Surrogate-model predictions

formula	method	remark	work of separation W_sep [J/m²]
Pt2Si(112) (I4/mmm)/LaSeF(10-12) (P6_3/mmc) stack	surrogate r2SCAN+rVV10	this method failed a lab check: work of separation	1.24